These calculated values have been blurred a little, so none is exact

Q: What does approximate hybrid DFT (HSE06) give for a defect pair of a Ca-on-Hf substitution and a C-on-O substitution (Ca_{Hf}–C_{O}) in monoclinic hafnium oxide (P21/c, monoclinic)?
A: The E_bind for C_{O}^{-2} + Ca_{Hf}^{-2} → (C_{O}–Ca_{Hf})^{-4} (energy cost of separating the pair) is -1.52 eV.